Estimates only: a machine-learned model predicted what each named method would give, and no value below is a calculation or measurement. Some random noise has been added.

With estimated HSE06, the E_bind (energy cost of separating the pair) for neutral defects for the Pt-Pt pair (Pt_Ge–Pt_Ge) in diamond-cubic Ge (#227) is 0.2 eV.
For the dopant segregation energy (best interface site relative to the semiconductor interior, negative if the interface is preferred) for the Bi-on-Si substitution in the interfacial region of a-Al$_2$Hf$_2$O$_7$/Si(100) (remark: an idealized interface; a learned potential made the glass), the estimated r2SCAN value is 0.0 eV.
For a complex of one vacancy and two Al and one Be on adjoining lattice sites in diamond cubic Si (Fd-3m), the cluster binding energy (isolated neutral vacancy and dopants minus the neutral cluster) at the estimated HSE06 level of theory is 4.15 eV.
According to estimated HSE06, the association energy for neutral defects (positive = bound) for an Al-for-Ga substitution neighboring an Y-for-Ga substitution in wurtzite gallium nitride equals 0.6 eV.
The estimated HSE06 result for the binding energy (positive if they attract) (between neutral defects) of the Si_O–Cl_i pair in monoclinic ZrO2 is about 3.0 eV.
If you need the segregation energy (negative when the best interface site is more stable than a site inside the semiconductor) for the ScSi/SiGe(110) interface with one Cl atom in an interstitial position (remark: an idealized interface), estimated r2SCAN gives -4.22 eV.
For the dopant segregation energy of a single Ga atom replacing Si placed at the NiP$_3$-on-Si(110) interface (remark: an idealized interface), estimated r2SCAN yields -1.1 eV.
In the estimated HSE06 description of a vacancy of O next to Y on Al's site in rhombohedral LaAlO3 (R-3c), the pairing energy (neutral defects, positive means attraction) is about 0.6 eV.
Within estimated r²SCAN+rVV10, the film-substrate work of separation (including relaxation, with the impurity remaining on the surface where it is more stable) for In(101) on TiN(110) with F at 1.06 monolayer coverage trapped beneath the film (remark: this method has passed no lab check, and failed one on pairs that react) comes to about 0.65 J m⁻².
Note that the estimated r2SCAN work of separation for a film of Sn(100) on Nb-terminated Nb$_2$AlC(0001) with C at an areal density of 9.0 nm^-2 at the interface (remark: not checked against measurements) is 1.53 J m⁻².
For the binding energy for neutral pair from neutral constituents (positive = bound) for an As substitutional on Ge adjacent to a Zr substitutional on Ge (As_Ge–Zr_Ge) in zinc blende SiGe (F-43m, chemically ordered alloy), the estimated HSE06 value is 0.34 eV.
The estimated HSE06 functional places the association energy for neutral defects (positive if bound) for Al at the Ga position next to Br at the As position in CuAu-type In₀.₅Ga₀.₅As (chemically ordered alloy) at 0.7 eV.
Our estimated r2SCAN estimate of the segregation energy (final minus initial energy as the dopant leaves the semiconductor interior for the best interface site) for interstitial Ni at the boundary between SiGe(100) and a film of CoSi (FeSi type) (remark: an idealized interface) is -2.09 eV.
The entry for the vacancy-centred Zn2PV cluster in diamond cubic Si records the estimated HSE06 total binding energy (neutral cluster relative to all its separate neutral parts, positive if bound) as 5.07 eV.
